Surrogate-model predictions for real and hypothetical materials

Q: What does ML-HSE06 give for the Va_Te defect in monoclinic Ag2Ga2TeS3 in C2 (remark: further charges may be stable)?
A: The transition level above valence band (0/-1) is 1.34 eV.

Task: estimate the ML-HSE06 result for Li on Zn's site in MgZn2N2 in P-3m1 (remark: further charges may be stable).
Answer: transition level above valence band (0/-1) 0.00 eV